At the ML-r2SCAN+U level, ordered Rb₀.₅Na₃.₅MgO₃ (110) (C2/m, monoclinic) (from the bulk band edges) shows an electron affinity χ of 0.5 eV. At the ML-r²SCAN level, the (120) surface of BaCu(SO3)2 (Pmn21) (from the bulk band edges) shows an electron affinity χ of 4.4 eV. According to ML-r²SCAN, Ba₄YbBiAs₂O₁₂ (110) (Fm3̄m, cubic) (from the bulk band edges) has an electron affinity χ of 4.6 eV. At the ML-r2SCAN+U level, Li₂MnRuO₆ (100) (C2, monoclinic) (from the bulk band edges) shows an electron affinity χ of 5.3 eV. At the ML-r²SCAN level, GaCoO₃ (0001) (R3̄, rhombohedral) (from the bulk band edges) shows an electron affinity χ of 3.8 eV. According to ML-HSE06, Be₂O (111) (Fd3̄m, cubic) (from the bulk band edges) has an electron affinity χ of 2.5 eV. At the ML-r²SCAN level, K₃BSe₃ (101̄0) (P6₃/m, hexagonal) (from the bulk band edges) shows an electron affinity χ of 1.3 eV. At the ML-r2SCAN+U level, Ag₂VWO₆ (101̄0) (P31m, trigonal) (from the bulk band edges) shows an electron affinity χ of 4.8 eV. At the ML-r2SCAN+rVV10 level, the (110) surface of Ga5Al3As8 (P-4) (from the bulk band edges) shows an electron affinity χ of 3.8 eV. According to ML-r2SCAN+rVV10, Cs₂Si₂Se₅ (100) (C2/c, monoclinic) (from the bulk band edges) has an electron affinity χ of 2.2 eV. According to ML-r²SCAN, SrAg₂GeSe₂S₂ (101̄) (C2, monoclinic) (from the bulk band edges) has an electron affinity χ of 4.1 eV. According to ML-HSE06, BaNi₂(NbO₄)₂ (011̄) (P1̄, triclinic) (from the bulk band edges) has an electron affinity χ of 2.7 eV. According to ML-HSE06, Ga₃CoO₆ (011̄2) (R3̄, rhombohedral) (from the bulk band edges) has an electron affinity χ of 3.7 eV. According to ML-HSE06, FrLa₂CuSe₄ (001) (Cmcm, orthorhombic) (from the bulk band edges) has an electron affinity χ of 3.2 eV. According to ML-r²SCAN, Ge(SO₃)₂ (001) (P2₁/c, monoclinic) (from the bulk band edges) has an electron affinity χ of 4.6 eV. At the ML-r²SCAN level, NaTl₂BiF₆ (001) (P2₁/c, monoclinic) (from the bulk band edges) shows an electron affinity χ of 1.7 eV. According to ML-r2SCAN+U, the (111) surface of Ba2MnTeO6 (C2/m) (from the bulk band edges) has an electron affinity χ of 1.3 eV. According to ML-r²SCAN, the (101̄) surface plane of magnesium diphosphate (Mg₂P₂O₇) (P2₁/c, monoclinic) (from the bulk band edges) has an electron affinity χ of 1.6 eV. According to ML-HSE06, the (213̄0) surface plane of gallium(III) phosphide (GaP) (P6₃mc, hexagonal) (from the bulk band edges) has an electron affinity χ of 3.4 eV. According to ML-HSE06, C₈H₈Br₂CoN₂Te₂ (101̄) (C2/c, monoclinic) (from the bulk band edges) has an electron affinity χ of 3.8 eV. At the ML-r2SCAN+rVV10 level, the (101) surface of Mg2Zn2TeO3 (C2) (from the bulk band edges) shows an electron affinity χ of 3.6 eV. At the ML-HSE06 level, C₇H₇ClN₄O (101̄) (P1̄, triclinic) (from the bulk band edges) shows an electron affinity χ of 2.5 eV. At the ML-r2SCAN+rVV10 level, the (110) surface plane of dilithium telluride (Li₂Te) (Fm3̄m, cubic) (from the bulk band edges) shows an electron affinity χ of 2.4 eV. At the ML-r²SCAN level, ZnCr₂Se₄ (110) (C2/m, monoclinic) (from the bulk band edges) shows an electron affinity χ of 4.9 eV. According to ML-HSE06, Na₅WO₄N (110) (Cmc2₁, orthorhombic) (from the bulk band edges) has an electron affinity χ of 0.8 eV. At the ML-r²SCAN level, Ag₂CdSiTeS₃ (111) (Cm, monoclinic) (from the bulk band edges) shows an electron affinity χ of 4.5 eV. At the ML-HSE06 level, the (001) surface of NaMgBiS5 (P-1) (from the bulk band edges) shows an electron affinity χ of 3.3 eV. At the ML-r2SCAN+rVV10 level, Cs₂Ge₂S₅ (001) (C2/c, monoclinic) (from the bulk band edges) shows an electron affinity χ of 2.3 eV. According to ML-HSE06, Sr₅Ge₂N₆ (110) (C2/c, monoclinic) (from the bulk band edges) has an electron affinity χ of 0.5 eV. At the ML-r²SCAN level, the (10-10) surface of Ac3Sn3Ge2IrO14 (P321) (from the bulk band edges) shows an electron affinity χ of 3.4 eV. According to ML-HSE06, the (110) surface of PdCrSnO6 (P42nm) (from the bulk band edges) has an electron affinity χ of 5.9 eV. According to ML-HSE06, the (100) surface plane of Y₂O₂(SeO₄) (C2/c, monoclinic) (from the bulk band edges) has an electron affinity χ of 1.9 eV.